# Neural-network predictions for real and hypothetical materials

crystal & symmetry & functional & highest polar LO phonon frequency [1/cm] \\
\hline
Sr3Bi12Se7S14 & P42/mmc & ML-r2SCAN+rVV10 and r2SCAN & 301 \\
orthorhombic FrBr$_2$ & Pnna, No. 52 & ML-r2SCAN and r2SCAN+rVV10 & 190 \\
triclinic Mo$_3$Li$_2$Se$_4$ & P1, No. 1 & ML-r²SCAN & 374 \\
monoclinic La$_3$ONSe$_2$ & C2/m, No. 12 & ML-r2SCAN and HSE06 & 579 \\
Sr2LaWO6 & P21/c & ML-PBEsol+U & 690 \\
triclinic LiH$_3$As$_2$O$_7$ & P-1, No. 2 & ML-r²SCAN & 3340 \\
monoclinic MnLa$_3$Ac$_3$O$_{10}$ & Pc, No. 7 & ML-r2SCAN+U and HSE06 & 575 \\
monoclinic PtSrCaO$_3$ & C2/m, No. 12 & ML-r²SCAN & 726 \\
tetragonal Y$_2$GeO$_5$ & I4$_1$/a, No. 88 & ML-r²SCAN & 803 \\
Ra6ZrO8 & Fm-3m & ML-r²SCAN & 502 \\
AgAlO2 & R-3m & ML-r²SCAN & 798 \\
monoclinic CoBaN$_3$ & C2/m, No. 12 & ML-r2SCAN and HSE06 & 1968 \\
Ca6AsP3 & R3 & ML-r2SCAN and r2SCAN+rVV10 & 332 \\
Y2TiO4(CO3) & P-1 & ML-r²SCAN & 1527 \\
triclinic ScYGe$_2$O$_7$ & P-1, No. 2 & ML-r²SCAN & 901 \\
trigonal CoGeTeO$_6$ & P-31c, No. 163 & ML-r2SCAN+U and HSE06 & 742 \\
trigonal ScLiRb$_2$I$_6$ & P-3m1, No. 164 & ML-r2SCAN+rVV10 and r2SCAN & 292 \\
monoclinic WYBa$_2$O$_6$ & P2$_1$/c, No. 14 & ML-PBEsol+U & 719 \\
trigonal Y$_6$BaSi$_3$B$_6$O$_{24}$F$_2$ & P3m1, No. 156 & ML-r²SCAN & 1265 \\
trigonal AlBaSiF & P3m1, No. 156 & ML-r²SCAN & 463 \\
orthorhombic Bi$_3$YSe$_4$O$_2$ & Pnma, No. 62 & ML-r2SCAN and r2SCAN+rVV10 & 537 \\
orthorhombic BaNaSbO$_4$ & Pnma, No. 62 & ML-r²SCAN & 769 \\
trigonal CaSr$_2$Ba$_6$As$_6$ & P-3m1, No. 164 & ML-r2SCAN+rVV10 and r2SCAN & 188 \\
triclinic Hf$_3$Sc$_4$O$_{12}$ & P-1, No. 2 & ML-r²SCAN & 767 \\
K2U3WO12 & P-1 & ML-r2SCAN+U and PBEsol+U & 854 \\
AgAlPa2O7 & P-1 & ML-r2SCAN+U and HSE06 & 853 \\
rhombohedral CaSi$_2$S$_2$O$_6$F$_6$ & R-3, No. 148 & ML-r2SCAN+rVV10 and r2SCAN & 1179 \\
monoclinic PbRb$_2$S$_3$ & C2/m, No. 12 & ML-r²SCAN & 331 \\
Sr2GeO4 & Pna21 & ML-r2SCAN+U and HSE06 & 822 \\
orthorhombic SrCo$_3$P$_3$O$_{12}$ & Imma, No. 74 & ML-r2SCAN+U and PBEsol+U & 1143 \\
orthorhombic ReBaO$_3$ & Pmn2$_1$, No. 31 & ML-r2SCAN and HSE06 & 777 \\
triclinic SrTeS3 & P1 & ML-r2SCAN and r2SCAN+rVV10 & 383 \\